Estimated by a model fitted to DFT

cubic lithium sulfide (111) with a L12 ThRh3(100) overlayer / ML-estimated r2SCAN+rVV10 (remark: this method failed a lab check: work of separation) / work of separation W_sep: 1.27 J/m2
trigonal calcium iodide (0001) with a cubic indium antimonide (111)A overlayer / ML-estimated r2SCAN+rVV10 / work of separation W_sep: 0.22 J/m2